Neural-network predictions for possibly hypothetical materials

## Gd8Tl7AgTe14S2 (Cc)
ML-r2SCAN+rVV10 results
effective mass of electrons: 1.3 m_e

## P2SnSr (I-42d, no. 122)
ML-DFT (r2SCAN) results
effective mass of electrons: 0.4 m_e

## H8K8Pd3 (C2/m, no. 12)
ML-DFT (r2SCAN) results
effective mass of electrons: 0.8 m_e

## F6K2ScTl (R-3, no. 148)
ML-DFT (r2SCAN) results
effective mass of electrons: 1.2 m_e

## O7S3Si2Sm4 (I41/amd, no. 141)
ML-DFT (r2SCAN) results
effective mass of electrons: 1.9 m_e

## Bi5Nb3O15 (Pnc2)
ML-r2SCAN+rVV10 results
effective mass of electrons: 0.8 m_e

## AsBeNa (P63/mmc, no. 194)
ML-r2SCAN+rVV10 results
effective mass of electrons: 0.6 m_e

## O4SSi (P3m1, no. 156)
ML-r2SCAN+rVV10 results
effective mass of electrons: 1.0 m_e

## InLi3P2 (I-42d, no. 122)
ML-DFT (r2SCAN) results
effective mass of electrons: 0.4 m_e

## F6K3Tl (R-3, no. 148)
ML-DFT (r2SCAN) results
effective mass of electrons: 1.0 m_e

## Br6TlW (R3m, no. 160)
ML-r2SCAN+U+rVV10 results
effective mass of electrons: 1.6 m_e

## Cl6CsNpV (P312, no. 149)
ML-r2SCAN+U+rVV10 results
effective mass of electrons: 28 m_e

## Ba3I8Tl2 (C2/m, no. 12)
ML-r2SCAN+rVV10 results
effective mass of electrons: 0.8 m_e

## CsKTiSe3 (C2/m)
ML-r2SCAN+rVV10 results
effective mass of electrons: 4 m_e

## Cs2I6O18Ti (R-3, no. 148)
ML-DFT (r2SCAN) results
effective mass of electrons: 5 m_e

## kesterite CuLi2PS4
ML-r2SCAN+rVV10 results
effective mass of electrons: 1.2 m_e

## Bi4O3S3 (Cmc21, no. 36)
ML-r2SCAN+rVV10 results
effective mass of electrons: 0.4 m_e

## AgBr6Cs2Np (P-3m1, no. 164)
ML-r2SCAN+rVV10 results
effective mass of electrons: 8 m_e

## Si3O4 (Pbam)
ML-DFT (r2SCAN) results
effective mass of electrons: 0.9 m_e

## ClCs2ORb (Cmcm, no. 63)
ML-r2SCAN+rVV10 results
effective mass of electrons: 0.4 m_e

## CsH9KRe (Pnma, no. 62)
ML-DFT (r2SCAN) results
effective mass of electrons: 3 m_e

## C4H10ClN (Pnma, no. 62)
ML-r2SCAN+rVV10 results
effective mass of electrons: 1.2 m_e

## Cs2NbCl5Br (I4mm)
ML-r2SCAN+rVV10 results
effective mass of electrons: 2.8 m_e

## Cl20In3Sn8Tl (P212121, no. 19)
ML-r2SCAN+rVV10 results
effective mass of electrons: 1.4 m_e

## Ag2GaSbS4 (Pmn21)
ML-DFT (r2SCAN) results
effective mass of electrons: 0.6 m_e

## ordered Na0.4Cs0.6Br (C2/m, no. 12)
ML-r2SCAN+rVV10 results
effective mass of electrons: 0.4 m_e

## Ba3O4SZn2 (P3m1, no. 156)
ML-DFT (r2SCAN) results
effective mass of electrons: 0.4 m_e

## C7H4Te3 (C2/c, no. 15)
ML-r2SCAN+rVV10 results
effective mass of electrons: 1.4 m_e

## S4Y2Zn thiospinel
ML-DFT (r2SCAN) results
effective mass of electrons: 0.26 m_e

## At7H7O48Sr15Ta2 (P-1, no. 2)
ML-DFT (r2SCAN) results
effective mass of electrons: 1.3 m_e

## H12N3O12Re2Tc (P-1, no. 2)
ML-r2SCAN+rVV10 results
effective mass of electrons: 14 m_e

## Ca2(AsO4)F (Cc)
ML-DFT (r2SCAN) results
effective mass of electrons: 0.5 m_e